A fitted model's guesses for materials that may not exist.

| Formula | Theory | Remark | low-frequency dielectric constant |
|---|---|---|---|
| melt-quenched amorphous (Al$_2$O$_3$)$_{0.351}$(HfO$_2$)$_{0.507}$(Ta$_2$O$_5$)$_{0.142}$ | ML-r²SCAN | a learned potential made the glass | 14 |
| amorphous Nb83Ni17 oxide | ML-r²SCAN | a learned potential made the glass | 23 |
| amorphous Al73Sr18Ca9 oxynitride with 12% N | ML-r²SCAN | a learned potential made the glass | 10 |
| melt-quenched amorphous (Ta$_2$O$_5$)$_{0.361}$(Al$_2$O$_3$)$_{0.279}$(TiO$_2$)$_{0.361}$ | ML-r²SCAN | a learned potential made the glass | 16 |
| melt-quenched amorphous (ZnO)$_{0.81}$(Ta$_2$O$_5$)$_{0.125}$(Sc$_2$O$_3$)$_{0.036}$(B$_2$O$_3$)$_{0.03}$ | ML-r²SCAN | a learned potential made the glass | 15 |
| amorphous Hf77Te13Ti5Ta5 oxide | ML-r²SCAN | a learned potential made the glass | 19 |
| melt-quenched amorphous (HfO$_2$)$_{0.505}$(TiO$_2$)$_{0.464}$(La$_2$O$_3$)$_{0.031}$ | ML-r²SCAN | a learned potential made the glass | 23 |
| melt-quenched amorphous Si$_{0.77}$Y$_{0.2}$In$_{0.03}$O$_{1.15}$N$_{0.49}$ | ML-r²SCAN | a learned potential made the glass | 8 |
| melt-quenched amorphous Ag$_{20}$Ge$_{11}$S$_{69}$ (at.%) | ML-r²SCAN | a learned potential made the glass | 12 |
| melt-quenched amorphous (SnO$_2$)$_{0.776}$(Ga$_2$O$_3$)$_{0.093}$(ZnO)$_{0.131}$ | ML-r²SCAN | a learned potential made the glass | 14 |
| amorphous Hf61C39 oxynitride with 27% N | ML-r²SCAN | a learned potential made the glass | 17 |
| melt-quenched amorphous (La$_2$O$_3$)$_{0.266}$(TiO$_2$)$_{0.392}$(HfO$_2$)$_{0.19}$(SiO$_2$)$_{0.152}$ | ML-r²SCAN | a learned potential made the glass | 21 |